formula  method  remark  work of separation [J/m²]
CoAl(110) on N-ended TaN(0001) (tungsten carbide structure)  ML-r2SCAN+rVV10  this method failed a lab check  4.05
Cu(111) on BeO(11−20)  ML-r2SCAN+rVV10  this method failed a lab check  0.64
Mg(0001) on rutile-type TiO2(110)  ML-r2SCAN+rVV10  this method failed a lab check  2.04
Pd(111) on Pd2Si(0001) (Fe2P structure)  ML-r2SCAN+rVV10  this method failed a lab check  3.45
La(111) on HfSi2(101)  ML-r2SCAN+rVV10  this method failed a lab check  2.87
Pt(111) on LiGaO2(010)  ML-r2SCAN+rVV10  this method failed a lab check  1.46
AgMg(110) on baddeleyite-type ZrO2(−111)  ML-r2SCAN+rVV10  this method failed a lab check  1.09
Os(0001) on Mg-terminated KMgF3(001)  ML-r2SCAN+rVV10  this method failed a lab check  0.56
Sb(0001) on HfGeO4(001) (scheelite structure)  ML-r2SCAN+rVV10  this method failed a lab check  0.31
Rh(001) on V2C(110)  ML-r2SCAN+rVV10  this method failed a lab check  5.30
Li(110) on Ta3N5(011)  ML-r2SCAN+rVV10  this method failed a lab check  1.81
Sr(001) on B-ended W2B(001) (CuAl2 structure)  ML-r2SCAN+rVV10  this method failed a lab check  2.00
CuAu(101) on LaScO3(100)  ML-r2SCAN+rVV10  this method failed a lab check  1.10
Ce(111) on W2C(101)  ML-r2SCAN+rVV10  this method failed a lab check  3.92
Pt(001) on ε-TaN-type TaN(10−11)  ML-r2SCAN+rVV10  this method failed a lab check  4.25
Y(0001) on TiSi-terminated Ti5Si3(10−11)  ML-r2SCAN+rVV10  this method failed a lab check  2.91